| Compound | Functional | Band offset VBM(SrTiO3) − VBM(YN) [eV] |
|---|---|---|
| strontium titanate (100)/yttrium nitride (100) heterojunction | ML-r²SCAN+rVV10 with HSE06 band edges | -1.70 |